Surrogate-model predictions

Mg(10$\bar{1}$0)/Zr$_{2}$Se(010)
functional: ML-r2SCAN+rVV10
interfacial work of separation: 1.7 J/m^2

Im-3m Li(100) on Fm-3m LuS(100)
functional: ML-r2SCAN+rVV10
interfacial work of separation: 0.9 J/m^2